{"formula": "triclinic Li₅Ce₅B₄₈", "sg": "P1, no. 1", "xc": "ML-r2SCAN meta-GGA", "resistivity ρ at 300 K [μΩ cm]": 55}
{"formula": "tetragonal Sc₂Zr₃S₅", "sg": "P4₁22, no. 91", "xc": "ML-r2SCAN meta-GGA", "resistivity ρ at 300 K [μΩ cm]": 68}
{"formula": "monoclinic Li₂V₅N₇", "sg": "C2/m, no. 12", "xc": "ML-r2SCAN meta-GGA", "resistivity ρ at 300 K [μΩ cm]": 127}
{"formula": "HfGeS", "sg": "P4/nmm", "xc": "ML-r2SCAN meta-GGA", "resistivity ρ at 300 K [μΩ cm]": 23}
{"formula": "triclinic SrNi₂", "sg": "P-1, no. 2", "xc": "ML-r2SCAN meta-GGA", "resistivity ρ at 300 K [μΩ cm]": 33}
{"formula": "tetragonal ZrAl₁₀Tl₄Mo₂O₉", "sg": "I4/mmm, no. 139", "xc": "ML-DFT (PBEsol)", "resistivity ρ at 300 K [μΩ cm]": 32}
{"formula": "trigonal Y₂CdPb₃", "sg": "P3m1, no. 156", "xc": "ML-r2SCAN meta-GGA", "resistivity ρ at 300 K [μΩ cm]": 64}
{"formula": "orthorhombic K₃Al₄Bi₄", "sg": "Immm, no. 71", "xc": "ML-DFT (PBEsol)", "resistivity ρ at 300 K [μΩ cm]": 64}
{"formula": "orthorhombic Sr₄Ga₃Sn", "sg": "Pmm2, no. 25", "xc": "ML-r2SCAN meta-GGA", "resistivity ρ at 300 K [μΩ cm]": 82}
{"formula": "VB2", "sg": "P6/mmm", "xc": "ML-r2SCAN meta-GGA", "resistivity ρ at 300 K [μΩ cm]": 9}
{"formula": "orthorhombic SrCa₂Zn₃Si₃", "sg": "I2₁2₁2₁, no. 24", "xc": "ML-r2SCAN meta-GGA", "resistivity ρ at 300 K [μΩ cm]": 64}
{"formula": "hexagonal Pr₂Y₃Cu₃Ni₂Ge₂₀", "sg": "P-6, no. 174", "xc": "ML-r2SCAN meta-GGA", "resistivity ρ at 300 K [μΩ cm]": 52}
{"formula": "cubic Cu₅Pt₈", "sg": "I-43m, no. 217", "xc": "ML-r2SCAN meta-GGA", "resistivity ρ at 300 K [μΩ cm]": 22}
{"formula": "orthorhombic Sr₆In₁₂Hg₃PAu₅", "sg": "Pmc2₁, no. 26", "xc": "ML-r2SCAN meta-GGA", "resistivity ρ at 300 K [μΩ cm]": 49}
{"formula": "tetragonal LaW₂B₆", "sg": "I-42d, no. 122", "xc": "ML-r2SCAN meta-GGA", "resistivity ρ at 300 K [μΩ cm]": 39}
{"formula": "cubic Ag₇P", "sg": "Fm-3m, no. 225", "xc": "ML-PBEsol+SOC", "resistivity ρ at 300 K [μΩ cm]": 12}